These calculated values have been blurred a little, so none is exact

According to approximate hybrid DFT (HSE06), Fe on Ga's site next to interstitial H in β-Ga2O3 [C2/m] has a binding energy (positive if they attract) (Fermi level at the host's own trapped hole's level) of 0 eV.
According to approximate DFT (r2SCAN), interstitial Ga diffusion in α-quartz germanium dioxide (+1 charge state) (remark: The lowest form's or the saddle's largest moves, in the smaller cell and then in HSE06, add up to over 0.8 Å, so HSE06's value is less sure) has a migration barrier (along [0 0 1]) of 0.74 eV.